# Values estimated by a neural network

- Li2Mg5S6 (P42/nmc), (101) surface, from the bulk band edges: ML-r2SCAN+rVV10 ionisation energy 5.98 eV
- VScZr2As2 (I4/mmm, No. 139), (001) surface plane: an ML model of the study of adsorption in HSE06 (starting from r2SCAN's structures) H adsorption energy (HSE06) -0.51 eV